* Ba3BiAs (P-3): ML-r2SCAN meta-GGA mean linear thermal expansion at 300 K 14.6 ppm/K
* HfMnIn5Sb3 (No. 12): ML-r2SCAN, quasi-harmonic to first order mean linear thermal expansion at 300 K by r2SCAN 17.8 10⁻⁶/K
* MnSb4O9 (No. 13): ML-r2SCAN, quasi-harmonic to first order mean linear thermal expansion at 300 K by r2SCAN 7.3 10⁻⁶/K
* Na3Al4CuO8 (P21): ML-r2SCAN meta-GGA mean linear thermal expansion at 300 K 9.4 ppm/K
* Cd2TiO4 (No. 2): ML-r2SCAN, quasi-harmonic to first order mean linear thermal expansion at 300 K by r2SCAN 6.6 10⁻⁶/K
* CdAl2SnSb4 (No. 121): ML-r2SCAN+rVV10, quasi-harmonic to first order mean linear thermal expansion at 300 K by r2SCAN 5.2 10⁻⁶/K
* BaCa2Co6O12 (No. 11): ML-r2SCAN, quasi-harmonic to first order mean linear thermal expansion at 300 K by r2SCAN 8.2 10⁻⁶/K
* CsAcAlSi3P9 (No. 7): ML-r2SCAN+rVV10 mean linear thermal expansion at 300 K 8.8 ppm/K
* YSc2 (Cmcm): ML-r2SCAN meta-GGA mean linear thermal expansion at 300 K 10.3 ppm/K
* Rb2CaCdSn9Sb14 (No. 72): ML-r2SCAN+rVV10, quasi-harmonic to first order mean linear thermal expansion at 300 K by r2SCAN 12.7 10⁻⁶/K
* Re5N6 (No. 193): ML-r2SCAN, quasi-harmonic to first order mean linear thermal expansion at 300 K by r2SCAN 4.3 10⁻⁶/K
* Rb8Ba6Lu6SnTe7O42 (No. 148): ML-r2SCAN, quasi-harmonic to first order mean linear thermal expansion at 300 K by r2SCAN 8.5 10⁻⁶/K
* AgCrHfS4 (No. 164): ML-r2SCAN+rVV10 mean linear thermal expansion at 300 K 12.7 ppm/K
* InB7Sb8 (No. 216): ML-r2SCAN+rVV10 mean linear thermal expansion at 300 K 5.3 ppm/K
* IrNiV (Pnma): ML-r2SCAN, quasi-harmonic to first order mean linear thermal expansion at 300 K by r2SCAN 8.3 10⁻⁶/K
* Ta7Cr (No. 166): ML-r2SCAN, quasi-harmonic to first order mean linear thermal expansion at 300 K by r2SCAN 6.6 10⁻⁶/K